Machine-learning estimates, not calculations

Q: What does surrogate hybrid DFT (HSE06) give for Mo on Hf's site next to interstitial H in HfO2 [Pca21]?
A: The pairing energy (positive = bound) for Mo_Hf⁺¹ + H_i⁺¹ → (Mo_Hf–H_i)⁺² is -0.06 eV.

Task: estimate the ML-hybrid DFT (HSE06) result for a defect pair of Cu in an interstitial position and Fe in an interstitial position in wurtzite GaN.
Answer: pairing energy (positive = bound) for Fermi energy at mid-gap -0.04 eV

Task: estimate the ML-predicted hybrid DFT (HSE06) result for Y on Al's site next to interstitial N in α-Al2O3 [R-3c].
Answer: pairing energy (positive = bound) for Y_Al⁰ + N_i⁻¹ → (Y_Al–N_i)⁻¹ 0.35 eV

Task: estimate the estimated hybrid DFT (HSE06) result for C on In's site next to a vacancy of In in bixbyite In2O3 [Ia-3].
Answer: pairing energy (positive = bound) for Fermi energy at the conduction band edge 2.08 eV

Task: estimate the ML-hybrid DFT (HSE06) result for a defect pair of a Ca atom occupying an Al lattice site and a Sr atom occupying an Al lattice site in w-AlN.
Answer: pairing energy (positive = bound) for Ca_Al⁺¹ + Sr_Al⁺¹ → (Ca_Al–Sr_Al)⁺² 0.32 eV

Task: estimate the ML-predicted hybrid DFT (HSE06) result for interstitial F next to interstitial H in diamond cubic Si [Fd-3m].
Answer: pairing energy (positive = bound) for neutral defects 2.07 eV

Task: estimate the ML-hybrid DFT (HSE06) result for a defect pair of a B atom occupying an In lattice site and Be in an interstitial position in cubic InP [F-43m].
Answer: pairing energy (positive = bound) for neutral defects 0.8 eV

Q: What does estimated hybrid DFT (HSE06) give for Se on O's site next to interstitial Na in α-quartz SiO2 [P3221]?
A: The pairing energy (positive = bound) for Se_O⁰ + Na_i⁺¹ → (Se_O–Na_i)⁺¹ is 0.03 eV.